1. (100)-oriented CaSiN2 surface in Cmce, from the bulk band edges: ML-HSE ionization potential 3.29 eV
2. Pd7AgP2 in I4/mmm: ML-r²SCAN resistivity at 300 K 15.9 μΩ cm
3. Sc2Pt on SiGe(110): ML-r²SCAN interface energy -0.07 J/m²
4. GaAs in F-43m, Mg_Ga defect: ML-DD-RSH-CAM (remark: further charges may be stable) transition level above valence band (0/-1) 0.01 eV
5. (01-1)-oriented Tl2Hf2O5 surface in P-1, from the bulk band edges: ML-HSE ionization potential 5.48 eV
6. P63/mmc Ti2AlN(0001) on Pnma BiCuS2(100): ML-r2SCAN+rVV10 (remark: this method failed a lab check) work of separation 3.79 J/m²
7. Ta2MoRh in P4/mmm: ML-r²SCAN plasma frequency 4.98 eV
8. 1L-SnSe contacted by Sb(0001): ML-r2SCAN+rVV10 with HSE06 band edges (remark: this method failed a lab check) electron barrier 0.89 eV
9. CsRbSc2O4 in P4/nbm: ML-HSE electronic permittivity 3.14
10. CoCr14Pt in Amm2: ML-r²SCAN predicted band gap 0.00 eV
11. monoclinic ZnSiO3(100)/trigonal Sm2O2S(0001): ML-r2SCAN+rVV10 with HSE06 band edges (remark: 4f levels left out) valence offset (film less substrate) -1.84 eV
12. (0001)-oriented Ac6USe12 surface in R-3: ML-r²SCAN ionization potential 5.37 eV
13. HfTi6Al3InCu in Cmmm: ML-r²SCAN formation energy -0.29 eV per atom
14. a-Ge–Si–Te (21 at.% Ge, 46 at.% Si and 33 at.% Te): ML-r²SCAN (remark: a learned potential made the glass) static dielectric constant 16.7
15. Al0.0625Ga0.9375As0.3125P0.6875/In0.1875Al0.3125Ga0.5As grown on GaP(001): ML-HSE06 + SOC (remark: this method failed a lab check) electron barrier from the first layer into the second -0.20 eV
16. Ni(001) on B-ended TiB2(0001) (aluminium diboride structure): ML-r2SCAN+rVV10 (remark: this method failed a lab check) work of separation 5.51 J/m²
17. amorphous SiO2–HfO2 dielectric stack incorporating a layer of Pa–Tl–O with cation fractions of 75% Pa and 25% Tl: ML-r²SCAN (remark: a learned potential made the glass; this method failed a lab check; the HfO2 is largely crystalline) threshold shift -0.358 V
18. (0001)-oriented Ce2Ti2N surface in P-3m1: ML-r²SCAN surface energy 1.04 J/m²
19. (10-10)-oriented AlNb3O6 surface in P6322: ML-r²SCAN ionization potential 3.82 eV
20. Be2Si2AsP3 in C2, Li on Be's site: ML-DD-RSH-CAM (remark: further charges may be stable) transition level above valence band (0/-1) 0.07 eV
21. TiSiGe2O8 in Cmmm, (311) surface: ML-r²SCAN ionization potential 7.90 eV
22. (001)-oriented LuRu3Pt9Pb2 surface in I4/mmm: ML-r²SCAN adsorption energy of OH by r2SCAN 0.88 eV
23. a-ZrSiSrOx (Zr:Si:Sr = 66:28:6): ML-r²SCAN (remark: a learned potential made the glass) static dielectric constant 15.7
24. LaTi4Se8 in R-3m: ML-r2SCAN, quasi-harmonic to first order mean linear thermal expansion at 300 K by r2SCAN 13.3 10⁻⁶/K
25. W on CdSe(0001): ML-r²SCAN interface energy 1.67 J/m²
26. K14MgBe2Te7Se3 in P-1: ML-r2SCAN+rVV10 shear modulus 9.0 GPa
27. Sc4AuSnN in Cmcm: ML-r²SCAN bulk modulus 101 GPa
28. Tm4Ga6O15 in Ima2: ML-HSE (remark: 4f levels left out) predicted band gap 4.66 eV
29. Cd2CuF6 in Cmce: ML-r²SCAN hole mass 9.7 m_e
30. (11-20)-oriented Ru4W3 surface in P63/mmc: ML-r²SCAN surface energy 3.11 J/m²
31. (001)-oriented BiInHf2Ti4O16 surface in P2/c: ML-GGA-PBEsol ionization potential 7.22 eV
32. tetragonal TaRu(101) contact on monoclinic B4C(010): ML-r2SCAN+rVV10 with HSE06 band edges (remark: this method failed a lab check) electron barrier 2.30 eV